ML estimates for materials that may not exist

Q: What does ML-r²SCAN+rVV10 give for TiCo6Zn [Pmm2]?
A: The maximum local magnetic moment is 1.84 Bohr magnetons.

Q: What does ML-r²SCAN+rVV10 give for the potassium rubidium gold sulfide KRb₃Au₆S₅ [P31m]?
A: The valence-band separation Ev1 − Ev2 is 0.001 eV.